Machine-learning estimates for real and hypothetical materials

With ML-r2SCAN shifted to the HSE06 gap + spin-orbit coupling, we obtain for Li2YBiSe4 (space group P2/m, #10) an estimated onset above band gap of 0.415 eV.
Calculations on Ca4Ga3Cu (space group Pmm2, #25) with ML-DFT-r2SCAN (remark: probably metallic, and in good metals electrons carry most of the heat) yield a minimum lattice thermal conductivity of 0.595 W/(m K).
Calculations on Rb3CoO2 (space group Pnma, #62) (at 300 K) with ML-r2SCAN+U yield an isochoric heat capacity of 1.50 MJ/(m³ K).
With ML-DFT-r2SCAN, we obtain for Cu2MgSiO2S2 (space group Fmm2) a r2SCAN gap without the coupling of 1.84 eV.
Calculations on K3OI (space group P63/mmc, #194) with ML-r2SCAN+rVV10 yield a distance to the next valence band of 0.001 eV.
With ML-DFT-r2SCAN, we obtain for ScCo3In2 (space group P4/mmm, #123) a reflectance (633 nm) of 50.1 %.
With ML-DFT-r2SCAN, we obtain for Sr6Zn9Bi2Au6 (space group Cmcm, #63) a states at the Fermi level of 0.358 per eV per atom.
With ML-r2SCAN+rVV10 with HSE06 band edges, we obtain for Pnma SrCO3(101) on Fm-3m Li2Se(110) a conduction offset (film less substrate) of 0.15 eV.